These notes report only estimates from a machine-learned model of what the named methods would give, not calculations or measurements. Some random noise has been added.

Note that the ML-predicted r2SCAN interface segregation energy (lowest-energy interface site minus semiconductor bulk site) for the Co/SiGe(110) interface with Ga occupying one Si site (remark: an idealized interface) is about 0.0 eV.
The ML-predicted HSE06 result for the pairing energy (isolated neutral defects minus neutral pair, positive if bound) of a defect pair in SrTiO3 (I4/mcm) with the Se_O substitutional defect next to a single Mg atom replacing Sr is 1.56 eV.
In ML-predicted HSE06, the neutral-state binding energy associated with the nearest-neighbour pair of a single Zr interstitial and one W atom in place of a host Si atom in silicon is 1.9 eV.
In the case of the nearest-neighbour configuration of one Mg atom in place of a host Si atom and Ba on the Ge sublattice in SiGe (F-43m), the binding energy (energy released when two neutral defects form a neutral pair) from ML-predicted HSE06 is 2.08 eV.
The ML-predicted HSE06 data give the binding energy (drop in energy from two distant neutral defects to one neutral pair) for the Sc-on-Si substitution and substitutional Ca on the Ge site on neighbouring sites in SiGe, ordered as zinc blende (the real alloy is random) as about 2.9 eV.
With the ML-predicted HSE06 functional, the defect-defect binding energy for the first-neighbour pair formed by Bi occupying one Sb site and Hf at an interstitial site in GaSb (remark: all defects neutral) works out to 0.7 eV.
Modelling interstitial Al attached to a vacancy decorated with four Ge on adjacent substitutional sites in Si with ML-predicted HSE06, one finds that the interstitial trapping energy (energy before capture minus energy after, neutral charge states throughout) is 5.8 eV.
The pair dissociation energy (energy needed to split the neutral pair into isolated neutral defects) obtained with ML-predicted HSE06 for the nearest-neighbour pair of interstitial Cu and the B interstitial in rock-salt MgO is 2.5 eV.
The short answer is that the ML-predicted r2SCAN+rVV10 relaxed separation work for the interface between Pt(001) and IrO2(110) (rutile structure) containing a sheet density of 9.0e14 B atoms per cm² (remark: this method has passed no lab check, and failed one on pairs that react) is 3.3 J/m².
At the ML-predicted r2SCAN+rVV10 level, the relaxed interfacial work of separation for Mo(110)/Mo-ended CuAl2-type Mo2B(001) with B at 0.56 monolayer coverage between film and substrate (remark: this method has passed no lab check, and failed one on pairs that react) is 5.5 J/m².
Entry for an interstitial Sc atom at an interface site in the Ti2In5/Si(111) stack (remark: an idealized interface): ML-predicted r2SCAN segregation energy (negative when the best interface site is more stable than a site inside the semiconductor) = about -1.93 eV.
Note that the ML-predicted r2SCAN segregation energy (minimum dopant energy over interface sites minus its energy within the semiconductor) for an interface between ZrGe and Si(111) containing a single Li interstitial (remark: an idealized interface) is -0.15 eV.
The short answer is that the ML-predicted r2SCAN minimum segregation energy (interface minus semiconductor interior, at the most favourable site) for one Hf atom in an interstitial position at the interface between TiNi2Ga and Si(001) (remark: an idealized interface) is -2.1 eV.
For substitutional Ge on the Si site at an interface site in the TiGe2/Si(111) stack (remark: an idealized interface), we find the ML-predicted r2SCAN interface segregation energy (lowest-energy interface site minus semiconductor bulk site) to be 0.0 eV.
At the ML-predicted r2SCAN+rVV10 level, the relaxed separation work for the TiN(001)-on-ε-TaN-type TaN(10-11) interface carrying 0.33 ML of H (remark: this method has passed no lab check, and failed one on pairs that react) is about 1.53 J/m2.
